# Approximate values from a learned model for possibly hypothetical materials

With ML-DFT (r2SCAN), we obtain for Nb12Co3AsP2C6 (space group P-6m2) a Debye sound velocity vD of 4.38 km s⁻¹.
Calculations on Sr3Pd4Ge4 (space group Immm, #71) with ML-DFT (r2SCAN) yield a Debye sound velocity vD of 2.43 km s⁻¹.
With ML-DFT (r2SCAN), we obtain for La2Pd4As3Si (space group P-4m2, #115) a Debye sound velocity vD of 2.50 km s⁻¹.
With ML-DFT (r2SCAN), we obtain for Sn2Si17 (space group P6_3/mmc, #194) a Debye sound velocity vD of 4.74 km s⁻¹.
Calculations on Ti5InC4 (space group P63/mmc) with ML-DFT (r2SCAN) yield a Debye sound velocity vD of 5.60 km s⁻¹.
Calculations on CaSnPd2 (space group Cmmm, #65) with ML-DFT (r2SCAN) yield a Debye sound velocity vD of 2.22 km s⁻¹.
Calculations on CaCr2Pt20 (space group Fd-3m, #227) with ML-DFT (r2SCAN) yield a Debye sound velocity vD of 2.22 km s⁻¹.
With ML-DFT (r2SCAN), we obtain for LuCoIn4Sn (space group P4/mmm, #123) a Debye sound velocity vD of 2.22 km s⁻¹.
With ML-r²SCAN+rVV10, we obtain for PdPtTe3 (space group R-3m) a Debye sound velocity vD of 1.96 km s⁻¹.
With ML-DFT (r2SCAN), we obtain for MgZn2 (space group I41/amd) a Debye sound velocity vD of 2.60 km s⁻¹.
Calculations on Sc3Ti4 (space group Cmmm, #65) with ML-DFT (r2SCAN) yield a Debye sound velocity vD of 3.49 km s⁻¹.
With ML-r²SCAN+U, we obtain for Na2ZnGaF8 (space group P2/m, #10) a Debye sound velocity vD of 2.44 km s⁻¹.